1. orthorhombic Ag2HfSiO5 (space group #69): ML-r2SCAN (remark: without LO-TO splitting) highest zone-center phonon 959 cm⁻¹